Estimates for ideal, clean interfaces

Q: What does surrogate r²SCAN+rVV10 give for Cmcm Pd3S(110) on Fm-3m Pd(111)?
A: The work of separation is 2.8 J m-2.

Q: What does surrogate r²SCAN+rVV10 give for the Rh(001)/Ta<sub>2</sub>C(0001) interface (remark: this method has passed no lab check, and failed one on pairs that react)?
A: The work of separation is 6.8 J m-2.

Q: What does surrogate r²SCAN+rVV10 give for orthorhombic Sr<sub>2</sub>Sn(100) with an orthorhombic NiSi(001) overlayer (remark: this method failed a lab check: work of separation)?
A: The work of separation is 1.7 J m-2.

Task: estimate the surrogate r²SCAN+rVV10 result for hexagonal YCu<sub>5</sub>(0001) with a WC-type MoP(0001) overlayer.
Answer: work of separation 3.8 J m-2

Task: estimate the surrogate r²SCAN+rVV10 result for orthorhombic Sr<sub>3</sub>As<sub>4</sub>(010) with an orthorhombic BaTiO<sub>3</sub>(010) overlayer.
Answer: work of separation 1 J m-2

Q: What does surrogate r²SCAN+rVV10 give for cubic RuSi(110) with a cubic Mo<sub>3</sub>Si(100) overlayer (remark: this method failed a lab check: work of separation)?
A: The work of separation is 4.5 J m-2.

Task: estimate the surrogate r²SCAN+rVV10 result for cubic Cs<sub>2</sub>TeCl<sub>6</sub>(111) with a cubic RbI(100) overlayer.
Answer: work of separation 0.2 J m-2

Task: estimate the surrogate r²SCAN+rVV10 result for P63/mmc Er(10-10) on I41md TaAs(103).
Answer: work of separation 2.9 J m-2

Q: What does surrogate r²SCAN+rVV10 give for cubic HfB<sub>12</sub>(100) with a cubic LuS(100) overlayer?
A: The work of separation is 2.9 J m-2.

Q: What does surrogate r²SCAN+rVV10 give for tetragonal AlInP<sub>2</sub>(112) [zincblende (110)] with an orthorhombic YSi(001) overlayer (remark: this method failed a lab check: work of separation)?
A: The work of separation is 1.3 J m-2.

Q: What does surrogate r²SCAN+rVV10 give for hexagonal AgCoO<sub>2</sub>(0001) with an orthorhombic W<sub>2</sub>C(010) overlayer (remark: this method failed a lab check: work of separation)?
A: The work of separation is 2.6 J m-2.

Q: What does surrogate r²SCAN+rVV10 give for hexagonal BN(0001) with a trigonal CaMg<sub>2</sub>Sb<sub>2</sub>(0001) overlayer?
A: The work of separation is 0.3 J m-2.